Y₃Ti₃O₈Se₂ (space group P2₁/m, no. 11) by ML-GW (G0W0@r2SCAN) → estimated band gap 1.25 eV
amorphous Al73La10Zr9Y8 oxide by ML-r2SCAN+rVV10 (remark: a learned potential made the glass) → density 4.00 g/cm³
ZnSi(PO₄)₂ (space group C2/m, no. 12) by ML-r²SCAN → static permittivity 10.3
HfSn₄O₁₀ (space group P1̄, no. 2) by ML-r²SCAN → electronic permittivity 4.17
Al₂NbO₅ (010) (space group P2₁/c, no. 14) by ML-r2SCAN+rVV10 → ionization energy 4.79 eV
amorphous Mg1O0.86N0.1 on GaAs by ML-r2SCAN with hybrid band edges (remark: a learned potential made the glass; this method failed a lab check) → electron barrier 1.05 eV
RbLuYSbO₆ (space group C2, no. 5) by ML-r²SCAN → mean electron mass 0.54 m_e
CaLiSb (space group Pnma, no. 62), interstitial In atom by ML-DD-RSH-CAM (remark: further charges may be stable) → transition level above valence band (0/-1) 0.84 eV
Ti₂PoO₆ (11̄0) (space group P1̄, no. 2) by ML-r²SCAN → surface energy 0.69 J/m2
InIBr (space group C2, no. 5), neutral vacant I site, I-rich by ML-r2SCAN+rVV10 → defect formation energy 1.87 eV
K₃P₂ (101̄) (space group C2/c, no. 15) by ML-RPBE → adsorption energy of H by RPBE -0.04 eV
Sc3YZr3O12 (space group I4/mcm) by ML-HSE → estimated band gap 4.64 eV
Ba2Ca2CdSe5 (space group R3m), Ca migration by the interstitial mechanism, charge: 2, path: the easiest by ML-HSE06 on a learned potential's paths → migration barrier 0.88 eV
elemental bismuth-II, single silver impurity atom by ML-r2SCAN+rVV10 → heat of solution from its element 0.72 eV
amorphous Pb71Zn29 oxide by ML-r2SCAN+rVV10 (remark: a learned potential made the glass) → formation energy -1.30 eV/atom
Ba₂CdF₆ (space group P3̄m1, no. 164) by ML-r²SCAN (remark: without LO-TO splitting) → top optical phonon 413 cm-1